Machine-learning estimates, not calculations

compound & theory & remark & work of separation [J/m²] \\
\hline
P6_3/mmc Mo2GaC(10-12) covered by R-3m PdCoO2(01-12) & surrogate r²SCAN+rVV10 & - & 2.29 \\
Fm-3m BaS(100) covered by Pna2_1 ZnSiN2(010) & surrogate r²SCAN+rVV10 & - & 0.79 \\
P3_121 GeO2(10-10) covered by P4_2/mnm MoO2(101) & surrogate r²SCAN+rVV10 & this method failed a lab check: work of separation & 3.27 \\
I-42d CuInTe2(001) covered by F-43m AgI(100) & surrogate r²SCAN+rVV10 & - & 1.23 \\
P4_2/mnm SnO2(110) covered by Pm-3m MgAu(111) & surrogate r²SCAN+rVV10 & this method failed a lab check: work of separation & 1.83 \\
Pm-3m BaSnO3(100) covered by R-3m KHoS2(10-14) & surrogate r²SCAN+rVV10 & - & 1.91 \\
film of Pt(111) on Si2N2O(110) & surrogate r²SCAN+rVV10 & this method failed its lab check & 1.93 \\
I4_1/amd YSi2(001) covered by I4/mmm ZrH2(101) & surrogate r²SCAN+rVV10 & - & 2.05 \\
Fm-3m Ca(111) covered by Cmcm TiSi2(001) & surrogate r²SCAN+rVV10 & - & 1.81 \\
P6_3/mmc WS2(0001) covered by P6_3/mmc Zr(0001) & surrogate r²SCAN+rVV10 & this method failed a lab check: work of separation & 2.36 \\
P63mc GaN(11-20) on Pm-3m SrMnO3(100) & surrogate r²SCAN+rVV10 & - & 3.06 \\
P6_3/mmc PtSn(10-11) covered by Cmce CoGe2(110) & surrogate r²SCAN+rVV10 & - & 2.45 \\
P4_2/mnm Ti2N(110) covered by Pm-3m ZrRu(100) & surrogate r²SCAN+rVV10 & - & 4.82 \\
P6_3/m Si3N4(0001) covered by Fm-3m Ag(111) & surrogate r²SCAN+rVV10 & this method failed a lab check: work of separation & 1.45 \\
F-43m CdSe(110) covered by I-42d AgAlTe2(103) & surrogate r²SCAN+rVV10 & - & 0.41 \\
Fm-3m DyH2(110) on P-62m Pt2Ge(10-10) & surrogate r²SCAN+rVV10 & - & 2.6 \\
Pnma IrGe(001) on Pnma PdSi(011) & surrogate r²SCAN+rVV10 & - & 3.39 \\
Ag(001) on K-ended KMgF3(001) (cubic perovskite structure) & surrogate r²SCAN+rVV10 & this method failed a lab check: a work of adhesion's change between two substrates & 0.3 \\
C2/c CaGa4O7(20-1) covered by Cmc2_1 WP2(021) & surrogate r²SCAN+rVV10 & this method failed a lab check: work of separation & 1.19 \\
Fm-3m Ir2P(100) covered by I4/mmm TiH2(101) & surrogate r²SCAN+rVV10 & - & 4.55 \\
Pbcn AlTaO4(001) covered by Pm-3m MgPd(110) & surrogate r²SCAN+rVV10 & this method failed a lab check: work of separation & 1.24 \\
F-43m GaAs(110) covered by Fm-3m Ni(100) & surrogate r²SCAN+rVV10 & this method failed a lab check: work of separation & 2.73 \\
Cmcm ScGe2(021) covered by P6_3/mmc Ti2GaN(0001) & surrogate r²SCAN+rVV10 & - & 3.89 \\
R-3m LiRhO2(10-14) covered by P6_3/mmc Lu(0001) & surrogate r²SCAN+rVV10 & this method failed a lab check: work of separation & 4.56 \\